# Learned estimates of DFT results for real and hypothetical materials (not first-principles results)

## cubic NaF(100) on top of cubic YPtSb(110)
ML-r2SCAN+rVV10 results
remark: this method failed a lab check
work of separation: 0.53 J/m²

## AgNiY3 (space group P2_1/m)
ML-DFT (r2SCAN) results
shear modulus: 17.5 GPa